Machine-learning estimates for materials that may not exist

Formula  Symmetry  Method  Result
Na2Re3S6  C2/c  ML-r²SCANh  estimated min. direct gap 2.39 eV
Ag2MnSe4Si  Pmn21  ML-r²SCAN+rVV10  vibrational free energy at 200 K -5.6 meV per atom
I4/mmm NbPd3(001) on Fm-3m NbN(100)  -  ML-r²SCAN+rVV10  CPD 1.62 eV
Na3O8SiV3  C2/m  ML-r²SCAN+U  magnetization M 0.000 Bohr magnetons per atom
Ir8SrY3  R3m  ML-r2SCAN  crystal density 14.6 g cm⁻³
MgZn2CdTe4  I-43m  ML-r²SCAN+rVV10  highest long-wavelength LO phonon frequency ωLO 278 cm-1
AlB2O6Sc  R-3  ML-HSE06  crystal density 3.54 g cm⁻³
Cu4Ga7La3  C2/m  ML-r2SCAN  Im ε_inter at ħω = 2 eV 23.2